Surrogate-model predictions

Calculations on nickel monoaluminide (110)/titanium disilicide (010) (C54 structure) with estimated r2SCAN+rVV10 (remark: this method has passed no lab check, and failed one on pairs that react) yield a work of separation of 2.83 J/m².